Surrogate-model predictions

Calculations on tetragonal PdHg(101)/hexagonal PdTe(10-10) with estimated r2SCAN+rVV10 yield a work per unit area to separate the interface into two free surfaces of 1.2 J m-2.
Calculations on Pm-3m YAg(100) on P63/mmc PdTe(0001) with estimated r2SCAN+rVV10 yield a work per unit area to separate the interface into two free surfaces of 3.7 J m-2.
Calculations on the Ca(001)/YAlO3(100) interface with estimated r2SCAN+rVV10 (remark: this method failed a lab check: a work of adhesion's change between two substrates) yield a reversible work per unit area to separate the interface into two free surfaces of 1.2 J m-2.
With estimated r2SCAN+rVV10, we obtain for the Al3Sc(111)/TiC(001) interface (remark: this method has passed no lab check, and failed one on pairs that react) a reversible work per unit area to separate the interface into two free surfaces of 2.3 J m-2.
With estimated r2SCAN+rVV10, we obtain for tetragonal TiAl3(112)/orthorhombic YSi(001) a work per unit area to separate the interface into two free surfaces of 2 J m-2.
Calculations on cubic Rh(111)/rhombohedral KHoS2(10-14) with estimated r2SCAN+rVV10 (remark: this method failed a lab check: work of separation) yield a work per unit area to separate the interface into two free surfaces of 1.7 J m-2.
With estimated r2SCAN+rVV10, we obtain for orthorhombic ZrSi2(010)/trigonal SrZn2P2(10-11) (remark: this method failed a lab check: work of separation) a work per unit area to separate the interface into two free surfaces of 1.5 J m-2.
With estimated r2SCAN+rVV10, we obtain for hexagonal MoC(10-10)/cubic Na3OCl(100) (remark: this method failed a lab check: work of separation) a work per unit area to separate the interface into two free surfaces of 1.6 J m-2.
Calculations on hexagonal Ti3SiC2(0001)/cubic Sc3InN(100) with estimated r2SCAN+rVV10 yield a work per unit area to separate the interface into two free surfaces of 2.8 J m-2.
Calculations on cubic LaMg(100)/rhombohedral Bi2Te3(0001) with estimated r2SCAN+rVV10 (remark: this method failed a lab check: work of separation) yield a work per unit area to separate the interface into two free surfaces of 2.2 J m-2.
With estimated r2SCAN+rVV10, we obtain for Pm-3m HoRh(100) on P63/mmc TaS2(0001) a work per unit area to separate the interface into two free surfaces of 2.8 J m-2.
With estimated r2SCAN+rVV10, we obtain for cubic Nb(110)/tetragonal CuAlS2(101) (remark: this method failed a lab check: work of separation) a work per unit area to separate the interface into two free surfaces of 2.3 J m-2.
With estimated r2SCAN+rVV10, we obtain for P6/mmm TaB2(10-11) on P63/mmc Tb(10-11) a work per unit area to separate the interface into two free surfaces of 3.2 J m-2.
With estimated r2SCAN+rVV10, we obtain for R-3m Ti5Al2C3(0001) on P63/mmc Zr(10-10) a work per unit area to separate the interface into two free surfaces of 3.6 J m-2.
Calculations on I41md NbP(001) on Fm-3m CsF(100) with estimated r2SCAN+rVV10 (remark: this method failed a lab check: work of separation) yield a work per unit area to separate the interface into two free surfaces of 0.6 J m-2.
With estimated r2SCAN+rVV10, we obtain for I4/m Nb4N5(001) on P42/mnm RuO2(100) a work per unit area to separate the interface into two free surfaces of 3.1 J m-2.
Calculations on hexagonal NbSi2(0001)/tetragonal CuAu(001) with estimated r2SCAN+rVV10 yield a work per unit area to separate the interface into two free surfaces of 3.6 J m-2.
With estimated r2SCAN+rVV10, we obtain for tetragonal WB(001)/tetragonal Zr2Si(001) a work per unit area to separate the interface into two free surfaces of 4.4 J m-2.
Calculations on trigonal Ti3O(10-10)/cubic HfMo2(111) with estimated r2SCAN+rVV10 yield a work per unit area to separate the interface into two free surfaces of 4.5 J m-2.
Calculations on Pm-3m PrHg(111) on Im-3m Mo(110) with estimated r2SCAN+rVV10 yield a work per unit area to separate the interface into two free surfaces of 2.7 J m-2.
With estimated r2SCAN+rVV10, we obtain for Fm-3m LaS(100) on P4/nmm LaSF(001) (remark: this method failed a lab check: work of separation) a work per unit area to separate the interface into two free surfaces of 1.5 J m-2.
Calculations on W(110) (Im-3m)/cubic GaAs(100) with estimated r2SCAN+rVV10 (remark: this method failed a lab check: work of separation) yield a work per unit area to separate the interface into two free surfaces of 3.2 J m-2.
Calculations on orthorhombic CaTiO3(010)/tetragonal Ga2AsP(112) [zincblende (110)] with estimated r2SCAN+rVV10 yield a work per unit area to separate the interface into two free surfaces of 0.5 J m-2.
With estimated r2SCAN+rVV10, we obtain for orthorhombic CuSe2(010)/rhombohedral SnSb2Te4(0001) (remark: this method failed a lab check: work of separation) a work per unit area to separate the interface into two free surfaces of 0.3 J m-2.